Estimates, from a fitted model

# ML-estimated mean atomic volume [Å³]
BaGdBiRuO6: 14.43
Tb3Cr3Pt2Si (#189): 18.70
H5C5SIN3O: 13.08
Li5FeSO2: 11.77
Sr5Cd2Sb4O2: 26.4
SrEu2MnO5: 13.81
Y2Si2Te2O5: 19.09
Nd2AsIr5P2: 16.53